Output of a DFT surrogate for materials that may not exist (not simulated directly).

[ML-r²SCAN with hybrid band edges] amorphous TaN0.45O1.82/GaN stack (remark: a learned potential made the glass; this method failed a lab check): conduction band offset (CBO, Ta1O1.82N0.45 relative to GaN) = 0.81 eV